Calculated results with some random noise added

[approximate HSE06] baddeleyite (ZrO₂), Fᵢ–C_O center (remark: C_O–F_i(+2) can rearrange into a lower defect; C_O–F_i can rearrange into a lower defect; F_i can rearrange into a lower defect): pair binding energy for (C_O–Fᵢ)²⁺ formed from C_O³⁺ + Fᵢ⁻ (energy cost of separating the pair) = 2.19 eV
[approximate HSE06] alpha-Al₂O₃, La_Al–Ga_Al center: pair binding energy for p-type limit, EF = Ev (energy cost of separating the pair) = -0.18 eV
[approximate HSE06] hexagonal La₂O₃ [P3̄m1], Sr_La–Al_La center: pair binding energy for (Al_La–Sr_La)⁰ formed from Al_La⁺ + Sr_La⁻ (energy cost of separating the pair) = 0.05 eV
[approximate HSE06] monoclinic HfO₂ [P2₁/c], Hᵢ–Ta_Hf center: pair binding energy for (Ta_Hf–Hᵢ)²⁺ formed from Ta_Hf⁺ + Hᵢ⁺ (energy cost of separating the pair) = -0.51 eV
[approximate HSE06] wurtzite AlN [P6₃mc], Va_Al–Zr_Al center (remark: v_Al can rearrange into a lower defect): pair binding energy for n-type limit, EF = Ec (energy cost of separating the pair) = 0.65 eV